Compound	Space group	Theory	Imaginary part of the dielectric constant due to interband transitions at 1.25 eV
Y5Ge4Au	P4/mmm	ML-r²SCAN	24.7
Ni2RhZn3Ge4	P-4m2	ML-r²SCAN	30.7
Mg4Sc24Pt9Au2	Pmma	ML-r²SCAN	28.1
TaTi4B6	Cmmm	ML-r²SCAN	22.0
SrIr2Fe2	I4/mmm	ML-r²SCAN	23.1
Zr4ZnGa2SbRh8	P-3m1	ML-r²SCAN	21.1
Pd8AsGe2	Immm	ML-r²SCAN	30.0
Y2TiTaAs4	P4mm	ML-r²SCAN	16.4
MgCu4Ge2	P42/mnm	ML-r²SCAN	30.9
Sc3Ga	P63/mmc	ML-r²SCAN	25.8
arsenic(II) sulfide	P4/mmm	ML-r2SCAN+rVV10	6.8
CrNi5Sb	P4/mmm	ML-r²SCAN	49.0
Sc3Pd8Rh	R3m	ML-r²SCAN	37.7
Nb2V3B8W3	Pmm2	ML-r²SCAN	34.6
Ba2Cu6Ga3	R-3c	ML-r²SCAN	29.7
HfSrPd2	Pmc21	ML-r²SCAN	23.2